ML-DFT-r2SCAN predicts that CaSrSi2 (Amm2) has an interband ε2 (2 eV) of 8.9.
ML-r²SCAN shifted to the HSE06 gap gives SrLa4Si3O13 (P6_3) a Abbe number of 54.3.
ML-DFT-r2SCAN gives ordered YIr2Sn0.5Ge1.5 (P-4m2) a density of 11.6 g/cm³.
ML-DFT-r2SCAN gives Sc3Si2Se (P-3m1) a universal anisotropy index of 1.19.